A fitted model's guesses for known or invented materials

When a neutral O vacancy in ZnCo2O5 (C2/m) (O-rich) is calculated with ML-r2SCAN, the ΔE_f is 1.21 eV.
When the neutral Ag vacancy (V(Ag)) in Ag₂CdGeTeSe₃ (No. 8) (under silver-rich conditions) is calculated with ML-r2SCAN+rVV10, the ΔE_f is 0.23 eV.